Predictions of a model fitted to DFT.

[ML-r²SCAN shifted to the HSE06 gap] K₃Na₃(BO₃)₂ (space group #167): refractive index along the c axis at 589 nm = 1.55
[ML-r²SCAN shifted to the HSE06 gap] Y₂GeTaN₅ (space group #36): refractive index along the c axis at 589 nm = 2.95
[ML-r²SCAN+rVV10 shifted to the HSE06 gap] KTl₇Cu₄H₁₂ (space group #2): refractive index along the c axis at 589 nm = 3.41
[ML-r²SCAN shifted to the HSE06 gap] Ca2P2O7·2H2O (space group P-1): refractive index along the c axis at 589 nm = 1.60
[ML-r²SCAN shifted to the HSE06 gap] MgSrSi₂As₄ (space group #82): refractive index along the c axis at 589 nm = 3.52
[ML-r²SCAN+U shifted to the HSE06 gap] Al₄AsO₇ (space group #6): refractive index along the c axis at 589 nm = 1.74
[ML-r²SCAN shifted to the HSE06 gap] RbAuF₆ (space group #148): refractive index along the c axis at 589 nm = 1.72
[ML-r²SCAN shifted to the HSE06 gap] Rb₂Te(SiO₃)₂ (space group #194): refractive index along the c axis at 589 nm = 1.75
[ML-r²SCAN shifted to the HSE06 gap] GdIn3O6 (space group P212121): refractive index along the c axis at 589 nm = 2.06
[ML-r²SCAN+U shifted to the HSE06 gap] CaFe₂(P₂O₇)Cl₂ (space group #63): refractive index along the c axis at 589 nm = 1.74
[ML-r²SCAN+U shifted to the HSE06 gap] Ag₂MgF₄ (space group #139): refractive index along the c axis at 589 nm = 1.63
[ML-r²SCAN shifted to the HSE06 gap] Ca2SnSiP4 (space group I-4): refractive index along the c axis at 589 nm = 3.14